crystal; method; remark; electron barrier from the first layer into the second [eV]
Al0.5Ga0.5As0.25Sb0.75/In0.5625Ga0.4375Sb, pseudomorphic on InP0.25Sb0.75(001); ML-HSE06 + spin-orbit coupling; this method failed a lab check; -0.3
ZnO/In0.1875Al0.8125N, pseudomorphic on ZnO(10−10); ML-HSE06 + spin-orbit coupling; this method failed a lab check; 0.6
In0.3125Ga0.6875P/In0.4375Al0.5625As0.375P0.625, pseudomorphic on GaAs(110); ML-HSE06 + spin-orbit coupling; this method failed a lab check; -0.1
Al0.875Ga0.125As0.1875P0.6875Sb0.125/AlAs0.5P0.1875Sb0.3125, pseudomorphic on GaAs(001); ML-HSE06 + spin-orbit coupling; this method failed a lab check; 0.2
GaAs0.9375P0.0625/AlAs0.25P0.75, pseudomorphic on GaAs(001); ML-HSE06 + spin-orbit coupling; this method failed a lab check; -0.3
Al0.375Ga0.625N/In0.3125Al0.6875N, pseudomorphic on AlN(0001); ML-HSE06 + spin-orbit coupling; this method failed a lab check; -0.8
AlAs0.5P0.5/Al0.1875Ga0.8125P, pseudomorphic on Si(110); ML-HSE06 + spin-orbit coupling; this method failed a lab check; 0.4
In0.5Al0.5As0.3125P0.6875/Sn on GaAs(001); ML-HSE06 + spin-orbit coupling; this method failed a lab check; -0.2
In0.125Al0.5Ga0.375As0.9375P0.0625/In0.4375Al0.25Ga0.3125P, pseudomorphic on GaP(001); ML-HSE06 + spin-orbit coupling; this method failed a lab check; 0.0
Al0.25Ga0.75Sb/InAs on InP(001); ML-HSE06 + spin-orbit coupling; this method failed a lab check; -1.1
Al0.125Ga0.875As/Al0.1875Ga0.8125As0.75Sb0.25, pseudomorphic on GaAs(001); ML-HSE06 + spin-orbit coupling; this method failed a lab check; 0.1
GaAs0.875P0.125/In0.5Ga0.5As0.125P0.875, pseudomorphic on In0.3125Al0.6875As(110); ML-HSE06 + spin-orbit coupling; this method failed a lab check; 0.2
Si0.875Ge0.125/Ge on Si0.75Ge0.25(110); ML-HSE06 + spin-orbit coupling; this method failed a lab check; 0.2
Si0.34375Ge0.65625/Si0.4375Ge0.5625, pseudomorphic on Si0.21875Ge0.78125(001); ML-HSE06 + spin-orbit coupling; this method failed a lab check; -0.1
GaAs0.4375P0.5625/Al0.625Ga0.375As, pseudomorphic on GaAs(001); ML-HSE06 + spin-orbit coupling; this method failed a lab check; 0.0
AlP/Al0.4375Ga0.5625As, pseudomorphic on GaAs(001); ML-HSE06 + spin-orbit coupling; this method failed a lab check; 0.7